ML-r2SCAN predicts that orthorhombic AuGdC2 [#38] has a largest atomic moment of 7 μB.
ML-r2SCAN+rVV10 gives monoclinic CrSbSe4 [#12] a largest atomic moment of 2.8 μB.
ML-r2SCAN+U+rVV10 predicts that triclinic HCa2Mg12Ni4AlO20 [#2] has a largest atomic moment of 1.7 μB.
ML-r2SCAN predicts that rhombohedral CeB2C [#166] has a largest atomic moment of 0.5 μB.
ML-r2SCAN+U predicts that Cs2LiCoO4 [Fddd] has a largest atomic moment of 2.2 μB.
ML-r2SCAN predicts that BaCrMoO4 [Pmma] has a largest atomic moment of 2.2 μB.
ML-r2SCAN+rVV10 gives Ce3Pu3Sn4Te2Se2 [P-3m1] a largest atomic moment of 5 μB.
ML-r2SCAN+rVV10 gives monoclinic La31GdO16Se31S [#4] a largest atomic moment of 7 μB.
ML-r2SCAN predicts that NiCu2C [P4/mmm] has a largest atomic moment of 0.5 μB.
ML-r2SCAN+U predicts that orthorhombic NiIn2BaO5 [#71] has a largest atomic moment of 1.6 μB.
ML-r2SCAN predicts that rhombohedral AuCo53 [#155] has a largest atomic moment of 2.1 μB.
ML-r2SCAN gives tetragonal AlSnMn2 [#119] a largest atomic moment of 3.8 μB.